Rough figures, taken from calculations and perturbed at random

zinc-blende InP, As_i^+1 | approximate r2SCAN (remark: The lowest form's or the saddle's largest moves, in the smaller cell and then in HSE06, add up to over 0.8 Å, so HSE06's value is less sure) | migration energy (in all three dimensions) 0.96 eV
C in Fd-3m, mobile interstitial Na carrying total charge +1, diamond-cubic | approximate r2SCAN | long-range migration barrier (in all three dimensions) 2.19 eV
YF3, +3 state of interstitially diffusing Fe, orthorhombic, unpaired electrons: 5 | approximate r2SCAN | migration barrier (along [0 1 0]) 1.89 eV
Si in Fd-3m, B_Si–V_Si pair [0], diamond-cubic, unpaired electrons: 1 | approximate r2SCAN | energy barrier for diffusion (excluding formation) (in all three dimensions) 2.58 eV
wurtzite ZnO, diffusing La interstitials, q = +3 | approximate r2SCAN (remark: In r2SCAN a form with the displaced host atom further from the guest, or the host further rearranged, lies up to 0.5 eV below the lowest compact form) | hopping barrier for long-range diffusion (in all three dimensions) 1.46 eV
GeO2 in P3121, F(i) with charge -1, α-quartz | approximate r2SCAN | rate-limiting migration barrier (along [0 0 1]) 0.27 eV